Estimated by a model fitted to DFT

With estimated HSE06, we obtain for interstitial vanadium adjacent to interstitial manganese in monoclinic HfO2 a pairing energy for (Mn_i-vanadium_i)[1+] from Mn_i[0] + vanadium_i[1+] (positive means attraction) of 0.68 eV.
Calculations on a silicon atom occupying a gallium site beside chlorine in place of one nitrogen atom in wurtzite GaN with ML-HSE06 yield a neutral binding energy of 0.13 eV.
Calculations on the Be_Si substitutional defect directly beside Au at a site normally held by Si in 4H-SiC with estimated HSE06 yield a binding energy when E_F lies at mid-gap of -0.21 eV.
With ML-predicted HSE06, we obtain for Ag substituting for Si adjacent to In substituting for Si in silicon an energy lowering upon pairing, Ag_Si(+1) + In_Si(-1) → Ag_Si–In_Si(0) of 1.37 eV.
Calculations on the 1NN complex of Li occupying one Zr site with one Cl atom in place of a host O atom in monoclinic ZrO2 (P21/c) with ML-predicted HSE06 yield a binding energy with pair and constituents neutral of 5.8 eV.
With ML-predicted HSE06, we obtain for Te substituting for O next to Ga on the Al sublattice in α-Al2O3 a pair binding energy (Ga_Al(0) + Te_O(+4) → Ga_Al–Te_O(+4)) of 0.59 eV.
With surrogate HSE06, we obtain for the first-neighbour pair formed by Se occupying one O site and B substituting for Si in alpha-quartz SiO2 (P3221) a binding energy (positive if they attract) (Fermi level at the conduction band's bottom) of 0.63 eV.